Read every value below as a machine-learned estimate of what the stated method would give, not as a calculation or measurement. Some random noise has been added.

Result for a film of copper(111) on SrO-ended strontium titanate (001) with O at an areal density of 6.6 nm^-2 at the interface (remark: this method failed a lab check: a work of adhesion's change between two substrates), estimated r²SCAN+rVV10 level, relaxed separation work: 1.36 J m⁻².
Estimated hybrid DFT (HSE06) predicts the pair binding energy (positive if bound) for neutral pair from neutral constituents for the arsenic-ruthenium pair (As(O)–Ru(i)) in rhombohedral lanthanum aluminate (R-3c) to be 3.2 eV.
The entry for indium(101) deposited over Mn at an areal density of 8.2 nm^-2 on Sr-ended SrVO3(001) (remark: not checked against measurements) records the estimated DFT (r2SCAN) relaxed separation work (lower of the values for leaving the impurity on the film or on the substrate) as about 0.53 J m⁻².
According to estimated DFT (r2SCAN), the minimum segregation energy (interface minus semiconductor interior, at the most favourable site) for an interface between thallium and silicon(100) containing Na at an interstitial site (remark: an idealized interface) equals -2.00 eV.
For the Au_i defect trapped by a dopant-vacancy complex of composition Bi3V in diamond cubic Si (Fd-3m), the incremental binding energy (separate cluster and interstitial minus the combined complex, all neutral) at the estimated hybrid DFT (HSE06) level of theory is about 2.2 eV.
Density functional theory with estimated r²SCAN+rVV10 puts the interfacial work of separation for gallium(010) in contact with titanium monosilicide (001) across an interface containing 11.0 C atoms per square nanometre (remark: this method has passed no lab check, and failed one on pairs that react) at about 1.7 J m⁻².
In the case of the Mn–vacancy pair in Si, the binding energy (neutral defects, energy cost of separating the pair) from estimated hybrid DFT (HSE06) is 2.4 eV.
What does estimated hybrid DFT (HSE06) give for the binding energy (positive if they attract) (between neutral defects) of the Nb-F pair (Nb_i–F_Ge) in zincblende Si0.5Ge0.5 (#216, alloy in an ordered configuration)? 2.4 eV.
Estimated work of separation (relaxed separated slabs minus the joined interface, per unit area, with the impurity on its preferred side) for the rhodium(001)/corundum-structured gallium oxide (11-20) junction incorporating S at a dose of 9.1e14 cm^-2 (remark: this method failed a lab check: a work of adhesion's change between two substrates) (estimated r²SCAN+rVV10): 0.41 J m⁻².
In this work, the binding energy (positive if they attract) (between neutral defects) for a Cu–Fe defect pair (Cu_i–Fe_i) in antiferrodistortive SrTiO3 at the estimated hybrid DFT (HSE06) level is 0.8 eV.
With estimated hybrid DFT (HSE06), the E_bind for neutral pair from neutral constituents (> 0 is attractive) for the (Pd_i + P_N) complex in h-BN is 1.7 eV.
For the interfacial work of separation (both surfaces relaxed, impurity retained by the one that binds it more strongly) of a layer of copper(001) on a substrate of B-ended tantalum diboride (0001) with 1.1e15 Ti atoms per square centimetre sandwiched between them (remark: this method has passed no lab check, and failed one on pairs that react), estimated r²SCAN+rVV10 yields 4.40 J m⁻².
Estimated hybrid DFT (HSE06) | substitutional La on the Be site next to substitutional Si on the O site in wurtzite BeO | E_bind for neutral defects (positive means attraction) | 4.74 eV
